Estimated by a model fitted to DFT

ML-estimated HSE06 predicts that the V_{O}–Cu_{i} pair in hexagonal lanthana [P-3m1] has a pair binding energy for V_{O}^0 + Cu_{i}^+1 → (V_{O}-Cu_{i})^+1 (> 0 is attractive) of 1.03 eV.

ML-predicted r²SCAN predicts that interstitial Ge (Ge_{i}) diffusion in zinc-blende ZnS (2+ charge state) has a migration barrier of 1.01 eV.